Estimates for ideal, clean interfaces

formula & functional & remark & result \\
\hline
Im-3m Ta(100) on P4/nmm LaSF(001) & ML-r2SCAN+rVV10 & this method failed a lab check: work of separation & work per unit area to separate the interface into two free surfaces 1.79 J/m^2 \\
Im-3m V(100) on P21/m NbSe3(001) & ML-r2SCAN+rVV10 & - & work per unit area to separate the interface into two free surfaces 3.33 J/m^2 \\
C2/m TaAs2(20-1) on Cmcm YGe(111) & ML-r2SCAN+rVV10 & - & work per unit area to separate the interface into two free surfaces 2.17 J/m^2 \\
Cmcm DyCl3(021) on I41/amd ScVO4(110) & ML-r2SCAN+rVV10 & - & work per unit area to separate the interface into two free surfaces 0.41 J/m^2 \\
zirconium digermanide (021)/lithium zinc phosphide (110) interface & ML-r2SCAN+rVV10 & this method failed a lab check: work of separation & work per unit area to separate the interface into two free surfaces 0.86 J/m^2 \\
C2/m TaSb2(001) on P4/mmm CuAu(110) & ML-r2SCAN+rVV10 & - & work per unit area to separate the interface into two free surfaces 2.76 J/m^2 \\
Fm-3m ScSe(100) on Pm-3m ScPt(110) & ML-r2SCAN+rVV10 & - & work per unit area to separate the interface into two free surfaces 1.22 J/m^2 \\
cobalt(0001) on Mo-terminated trimolybdenum silicide (001) (A15 structure) & ML-r2SCAN+rVV10 & this method has passed no lab check, and failed one on pairs that react & reversible work per unit area to separate the interface into two free surfaces 3.86 J/m^2 \\
bismuth(0001) on C-terminated tungsten carbide (0001) (tungsten carbide structure) & ML-r2SCAN+rVV10 & this method has passed no lab check, and failed one on pairs that react & reversible work per unit area to separate the interface into two free surfaces 1.54 J/m^2 \\
YPt3(100)/germanium(110) interface & ML-r2SCAN+rVV10 & this method failed a lab check: work of separation & work per unit area to separate the interface into two free surfaces 3.83 J/m^2 \\
divanadium carbide (010)/aluminum(111) interface & ML-r2SCAN+rVV10 & - & work per unit area to separate the interface into two free surfaces 3.57 J/m^2 \\
Nb3S4(10-10)/yttrium monosilicide (111) interface & ML-r2SCAN+rVV10 & - & work per unit area to separate the interface into two free surfaces 2 J/m^2 \\
germanium(111)/RbTmO2(0001) interface & ML-r2SCAN+rVV10 & - & work per unit area to separate the interface into two free surfaces 0.43 J/m^2 \\
hexagonal niobium nitride (10-12)/Nb3Au(100) interface & ML-r2SCAN+rVV10 & - & work per unit area to separate the interface into two free surfaces 3.99 J/m^2 \\
TmTl(110)/sodium lutetium sulfide (10-14) interface & ML-r2SCAN+rVV10 & this method failed a lab check: work of separation & work per unit area to separate the interface into two free surfaces 1.09 J/m^2 \\
rhodium(111) on yttrium monosilicide (010) (CrB structure) & ML-r2SCAN+rVV10 & this method has passed no lab check, and failed one on pairs that react & reversible work per unit area to separate the interface into two free surfaces 3.48 J/m^2 \\